Machine-learning estimates, not calculations

I4/mcm Ta2Ni (101) on Pm-3m ScPt3 (100); surrogate r²SCAN+rVV10; interface separation energy 5.08 J/m^2